Surrogate-model predictions

tetragonal CoGa3(100) with a hexagonal Co(0001) overlayer by surrogate r2SCAN+rVV10 → work per unit area to separate the interface into two free surfaces 3.09 J/m2
tetragonal Pd4Se(100) with a hexagonal Nb2AlC(0001) overlayer by surrogate r2SCAN+rVV10 → work per unit area to separate the interface into two free surfaces 5.03 J/m2
hexagonal YGa2(10-11) with an orthorhombic VB(001) overlayer by surrogate r2SCAN+rVV10 → work per unit area to separate the interface into two free surfaces 3.52 J/m2
I4/mcm Nb5Ge3(101) on Fdd2 Ag2O3(010) by surrogate r2SCAN+rVV10 (remark: this method failed a lab check: work of separation) → work per unit area to separate the interface into two free surfaces 8.35 J/m2
hexagonal Co(10-11) with a cubic Ir3Ge7(110) overlayer by surrogate r2SCAN+rVV10 → work per unit area to separate the interface into two free surfaces 3.42 J/m2
CsCl-type TmTl(111) with a monoclinic Nb2Se(100) overlayer by surrogate r2SCAN+rVV10 → work per unit area to separate the interface into two free surfaces 1.84 J/m2
orthorhombic Si2CN4(100) with a vacancy-ordered double perovskite Cs2ZrCl6(100) overlayer by surrogate r2SCAN+rVV10 → work per unit area to separate the interface into two free surfaces 0.19 J/m2
cubic Li3Sb(110) with an α-SrTa2O6(100) overlayer by surrogate r2SCAN+rVV10 → work per unit area to separate the interface into two free surfaces 0.93 J/m2
hexagonal Ti5Si3(10-10) with an orthorhombic TiSi(110) overlayer by surrogate r2SCAN+rVV10 → work per unit area to separate the interface into two free surfaces 4.32 J/m2
cubic GaAs(100) with a rhombohedral LiPb(10-11) overlayer by surrogate r2SCAN+rVV10 (remark: this method failed a lab check: work of separation) → work per unit area to separate the interface into two free surfaces 1.26 J/m2
Ir(001) on B-ended TaB2(0001) (aluminium diboride structure) by surrogate r2SCAN+rVV10 (remark: this method has passed no lab check, and failed one on pairs that react) → reversible work per unit area to separate the interface into two free surfaces 4.86 J/m2
tetragonal TiGa3(001) with a hexagonal Ti(10-11) overlayer by surrogate r2SCAN+rVV10 → work per unit area to separate the interface into two free surfaces 4.07 J/m2
I4/mcm V5Si3(100) on Fm-3m BaS(100) by surrogate r2SCAN+rVV10 (remark: this method failed a lab check: work of separation) → work per unit area to separate the interface into two free surfaces 1.67 J/m2
scheelite-type CaZnF4(112) with a trigonal SnSe2(0001) overlayer by surrogate r2SCAN+rVV10 → work per unit area to separate the interface into two free surfaces 0.3 J/m2
orthorhombic TlI(010) with a rhombohedral Bi4Te3(10-14) overlayer by surrogate r2SCAN+rVV10 → work per unit area to separate the interface into two free surfaces 0.3 J/m2
rhombohedral RbLuO2(10-14) with a cubic CoSi2(110) overlayer by surrogate r2SCAN+rVV10 (remark: this method failed a lab check: work of separation) → work per unit area to separate the interface into two free surfaces 0.76 J/m2
half-Heusler TaRuSb(110) with a zircon-type ZrSiO4(100) overlayer by surrogate r2SCAN+rVV10 → work per unit area to separate the interface into two free surfaces 1.86 J/m2
Im-3m V(110) on Pm-3m ScPt3(110) by surrogate r2SCAN+rVV10 → work per unit area to separate the interface into two free surfaces 5.32 J/m2
trigonal CaZn2P2(0001) with an orthorhombic Fe3Al2Si4(010) overlayer by surrogate r2SCAN+rVV10 (remark: this method failed a lab check: work of separation) → work per unit area to separate the interface into two free surfaces 1.94 J/m2
I41md NbP(103) on P6222 NbGe2(10-10) by surrogate r2SCAN+rVV10 → work per unit area to separate the interface into two free surfaces 2.55 J/m2
Pm-3m Cu3Au(110) on F-43m ZnTe(110) by surrogate r2SCAN+rVV10 (remark: this method failed a lab check: work of separation) → work per unit area to separate the interface into two free surfaces 1.17 J/m2
monoclinic As2Se3(010) with a cubic TiNiSn(100) overlayer by surrogate r2SCAN+rVV10 → work per unit area to separate the interface into two free surfaces 1.5 J/m2
Ir(111)/C40-type VSi2(0001) stack by surrogate r2SCAN+rVV10 (remark: this method has passed no lab check, and failed one on pairs that react) → reversible work per unit area to separate the interface into two free surfaces 5 J/m2
hexagonal YB2(10-11) with a tetragonal Hf3Te2(001) overlayer by surrogate r2SCAN+rVV10 → work per unit area to separate the interface into two free surfaces 0.88 J/m2
cubic HfW2(111) with a fcc Cu(100) overlayer by surrogate r2SCAN+rVV10 → work per unit area to separate the interface into two free surfaces 4.16 J/m2
rhombohedral AlF3(0001) with a tetragonal TiSb2(110) overlayer by surrogate r2SCAN+rVV10 (remark: this method failed a lab check: work of separation) → work per unit area to separate the interface into two free surfaces 0.57 J/m2
tetragonal AgInS2(101) with an orthorhombic Zn2SnO4(001) [spinel (100)] overlayer by surrogate r2SCAN+rVV10 → work per unit area to separate the interface into two free surfaces 1.08 J/m2
P3221 SiO2(10-10) on Pbcm PbO(100) by surrogate r2SCAN+rVV10 → work per unit area to separate the interface into two free surfaces 1.38 J/m2
orthorhombic NiGe(001) with a tetragonal Nb5Ge3(110) overlayer by surrogate r2SCAN+rVV10 → work per unit area to separate the interface into two free surfaces 3.22 J/m2
Bi(0001) on O-ended PtCoO2(0001) (delafossite structure) by surrogate r2SCAN+rVV10 (remark: this method has passed no lab check, and failed one on pairs that react) → reversible work per unit area to separate the interface into two free surfaces 1.51 J/m2
monoclinic ScNbO4(110) with an orthorhombic RbO(011) overlayer by surrogate r2SCAN+rVV10 → work per unit area to separate the interface into two free surfaces 0.34 J/m2
orthorhombic La2TiO5(100) with an α-Pt2Si(112) overlayer by surrogate r2SCAN+rVV10 (remark: this method failed a lab check: work of separation) → work per unit area to separate the interface into two free surfaces 1.69 J/m2